Neural-network predictions for known or invented materials (not calculations).

## In$_4$S (I4/m)
ML-r²SCAN+rVV10 results
real part ε$_1$ of the complex permittivity for 633 nm light: -12.0